Source of all values: a machine-learned model estimating the named method's output, not calculations or measurements. Some random noise has been added.

Using ML-predicted hybrid DFT (HSE06), we find that the E_b (neutral defects, energy released on pairing) for the (Ca_{Ge}–Br_{Si}) defect complex in zinc-blende SiGe (F-43m, an ordered alloy) is 3.6 eV.
Our ML-predicted hybrid DFT (HSE06) estimate of the binding energy (positive means attraction) for neutral defects for a substitutional Sc impurity paired with the Mo interstitial (Sc_Si–Mo_i) in diamond cubic Si (Fd-3m) is 1.8 eV.
The total binding energy for a monovacancy with two N and two B substituted in its first shell in Si-I (remark: all defects neutral), according to ML-predicted hybrid DFT (HSE06), is about 6.40 eV.
With exchange and correlation described by ML-predicted hybrid DFT (HSE06), the pair binding energy (energy released on pairing) for neutral pair from neutral constituents for Na on Ge's site next to interstitial Ni in zinc-blende SiGe (F-43m, an ordered alloy) is 2.4 eV.
In the case of the platinum-platinum pair (Pt_Si–Pt_i) in zincblende Si0.5Ge0.5 (F-43m, cubic, an ordered alloy), the binding energy (positive = bound) for neutral pair from neutral constituents from ML-predicted hybrid DFT (HSE06) is 1.56 eV.
The ML-predicted hybrid DFT (HSE06) data give the interstitial trapping energy (energy before capture minus energy after, neutral charge states throughout) for a single chromium interstitial trapped by the vacancy-centred NV cluster in diamond cubic Si (Fd-3m) as 2.82 eV.
Next is a complex of one vacancy and one In and two N on adjoining lattice sites in diamond-cubic germanium (remark: all defects neutral), where ML-predicted hybrid DFT (HSE06) puts the total vacancy-dopant binding energy at 4.4 eV.
System: the chromium interstitial held at a vacancy decorated with one Be on adjacent substitutional sites in diamond cubic silicon (Fd-3m, No. 227); functional: ML-predicted hybrid DFT (HSE06); interstitial trapping energy (energy before capture minus energy after, neutral charge states throughout): 3.02 eV.
If you need the binding energy (positive if they attract) (between neutral defects) for the hydrogen-sulfur pair (H_i–S_Ge) in diamond-cubic Ge (Fd-3m), ML-predicted hybrid DFT (HSE06) gives 1.61 eV.
In the case of the dopant-decorated vacancy Al2GaV in diamond cubic Si (Fd-3m) (remark: all defects neutral), the total vacancy-dopant binding energy from ML-predicted hybrid DFT (HSE06) is 3.7 eV.
The ML-predicted hybrid DFT (HSE06) pair binding energy (energy cost of separating the pair) for neutral defects for a complex of a tungsten-for-silicon substitution and an indium-for-silicon substitution in zinc-blende Si0.5Ge0.5 (an ordered alloy) is 0.7 eV.
ML-predicted hybrid DFT (HSE06) stepwise interstitial binding energy for interstitial aluminum attached to a vacancy with one N on neighbouring lattice sites in diamond cubic Si (#227) (remark: all defects neutral): 5.7 eV.
For the N_i defect bound to the dopant-decorated vacancy S3V in diamond cubic Si (Fd-3m), the interstitial binding energy (relative to the existing neutral cluster and a distant neutral interstitial, positive if bound) at the ML-predicted hybrid DFT (HSE06) level of theory is 1.7 eV.
When interstitial copper trapped by a single AlV defect in diamond cubic Si (Fd3̄m, cubic) is treated with ML-predicted hybrid DFT (HSE06), the attachment energy (one extra neutral interstitial joining a neutral cluster, positive if bound) is 3.2 eV.
